{"compound": "SrV14Cr3O24", "space_group": "P1", "method": "ML-r2SCAN+U", "E(VB) − E(VB−1) in the spin channel of the valence-band maximum [eV]": 0.02}
{"compound": "SrZn(SO3)2", "space_group": "P21/c", "method": "ML-r2SCAN + SOC", "energy separation of the spin-split valence bands [meV]": 0.0}
{"compound": "Ga2Te3 (gallium sesquitelluride)", "space_group": "Cc", "method": "ML-r2SCAN+rVV10 and r2SCAN", "binding energy of the hole polaron [meV]": 9}
{"compound": "FeC4SbH12Br4", "space_group": "F-43m", "method": "ML-r2SCAN+rVV10", "universal elastic anisotropy index": 0.5}